ML estimates (not simulated directly):

When non-crystalline NbTaLaOx (Nb:Ta:La = 44:32:24) is calculated with ML-r2SCAN+rVV10 (remark: a learned potential made the glass), the Young modulus is 76 GPa.

When a strontium monosilicide/zinc oxide (0001) stack is calculated with ML-r2SCAN with HSE06 band edges (remark: this method failed a lab check), the electron Schottky barrier is -0.84 eV.

When Ti4Cd3O9 in C2 is calculated with ML-r2SCAN+U, the predicted band-gap energy is 0.48 eV.

We ran ML-r2SCAN with HSE06 band edges on α-FeSi2 on β-Ga2O3(001) (remark: this method failed a lab check) and found that its electron Schottky barrier is 0.24 eV.

We ran ML-r2SCAN+rVV10 with HSE06 band edges on monolayer indium monoselenide supported on purple plague (111) (remark: this method failed a lab check) and found that its electron Schottky barrier is 0.19 eV.

When Cs2SrPu2O7 in I4/mmm is calculated with ML-r²SCAN, the electron effective mass m* is 7.2 m_0.

We ran ML-r²SCAN on AgPtCa2(111) surface in P4/mmm and found that its r²SCAN adsorption energy of OH is -1.74 eV.

When In2Sc18Te16Se8Br(0001) surface in R-3 is calculated with ML-RPBE, the RPBE adsorption energy of H is 0.15 eV.